Ca3CdBr8 in R-3m
functional: ML-HSE06
estimated band gap: 4.35 eV

Th5H14N2O7Se2V in P2_1, no. 4
functional: ML-HSE06
estimated band gap: 2.64 eV

Ba4Zr3O10 (barium zirconium oxide) in I4/mmm, no. 139
functional: ML-GW (G0W0 from r²SCAN)
estimated band gap: 5.28 eV

CaTm2O4 (calcium thulium oxide) in P2/m, no. 10
functional: ML-HSE06
remark: 4f levels left out
estimated band gap: 5.00 eV

ZrSi2O6 in C2
functional: ML-GW (G0W0 from r²SCAN)
estimated band gap: 8.61 eV

CsRbSiO3 in C2/c, no. 15
functional: ML-HSE06
estimated band gap: 5.36 eV

Sb3AsSe6 in P2_1/m, no. 11
functional: ML-HSE06+D3
estimated band gap: 0.31 eV

Gd-Sc-Ni compound GdSc2Ni4 in Cmcm, no. 63
functional: ML-HSE06
estimated band gap: 0.00 eV

NdGaN2 (neodymium gallium nitride) in Fm-3c, no. 226
functional: ML-HSE06
remark: 4f levels left out
estimated band gap: 1.63 eV

La2Th4CaSe12 (lanthanum thorium calcium selenide) in Pm, no. 6
functional: ML-G0W0 with spin-orbit coupling
estimated band gap: 1.90 eV

RbPbMoTaS6 in P21/m
functional: ML-HSE06
estimated band gap: 1.13 eV

Be2Si2As3P in C2
functional: ML-HSE06
estimated band gap: 1.62 eV

Tl4Hg3F10 in I4/mmm
functional: ML-HSE06
estimated band gap: 3.47 eV

CdZnS2 (cadmium zinc sulfide) in I-42d, no. 122
functional: ML-HSE06+D3
estimated band gap: 2.68 eV

Rb2HfSe3 (rubidium hafnium selenide) in C2/m, no. 12
functional: ML-HSE06
estimated band gap: 2.61 eV

Ca3Cd2As2Se2 in R-3m
functional: ML-HSE06
estimated band gap: 1.73 eV

CdCaTe2 (cadmium calcium telluride) in Ibam, no. 72
functional: ML-HSE06
estimated band gap: 2.05 eV

NaNiPu2Se4 in Cmcm
functional: ML-HSE06
estimated band gap: 0.00 eV

La(OH)S in P2_1/m, no. 11
functional: ML-HSE06
estimated band gap: 3.81 eV

Zn7Mg(O2)8 in Cm, no. 8
functional: ML-HSE06
estimated band gap: 4.07 eV

ScSTe in P4/nmm
functional: ML-HSE06
estimated band gap: 0.00 eV

Ra2ZnCr8HgO16 in P2_12_12_1, no. 19
functional: an ML model of an optimally tuned hybrid with spin-orbit coupling
estimated band gap: 3.37 eV

AuRhSeO6 in P-31c
functional: ML-HSE06
estimated band gap: 0.33 eV

Pd-Sn compound PdSn3 in R-3m, no. 166
functional: ML-HSE06
estimated band gap: 0.00 eV

Mg3SnP2Se2 in P-1, no. 2
functional: ML-HSE06
estimated band gap: 2.05 eV

sodium yttrium pyrophosphate in P2_1, no. 4
functional: ML-GW (G0W0 from HSE06)
estimated band gap: 9.37 eV

NiCoLiF6 in P42nm
functional: ML-HSE06
estimated band gap: 3.21 eV

LiLa2CuO2S2 in P-4m2, no. 115
functional: ML-HSE06
estimated band gap: 3.25 eV

Sn3Ir2S3 (tin iridium sulfide) in R-3, no. 148
functional: ML-GW (G0W0 from r²SCAN)
estimated band gap: 1.41 eV

Tl4O(CO3) in Pc, no. 7
functional: ML-HSE06
estimated band gap: 2.34 eV

AgCdInS3 in Cmc21
functional: ML-G0W0 with spin-orbit coupling
estimated band gap: 1.58 eV

Ba4(SiN2)N2 in Pnma, no. 62
functional: ML-HSE06
estimated band gap: 1.78 eV